Machine-learning estimates, not calculations

Compound & Case & Method & Remark & Result \\
\hline
baddeleyite-type HfO2 & substitutional Lu on the Hf site with Re at a site normally held by Hf as its nearest neighbour & ML-predicted HSE06 & - & defect-pair binding energy for Lu_Hf(-1) + Re_Hf(+1) → Lu_Hf–Re_Hf(0) 0.31 eV \\
c-BN & magnesium atom occupying a boron site paired with a phosphorus atom occupying a nitrogen site & ML-HSE06 & shallow levels aren't counted & 0/-1 ionization level above the VBM 2.19 eV \\